Estimated by a model fitted to DFT

crystal  case  theory  binding energy (positive if they attract) (between neutral defects) [eV]
germanium (Ge)  N_Ge-F_i associate  ML-hybrid DFT (HSE06)  1.43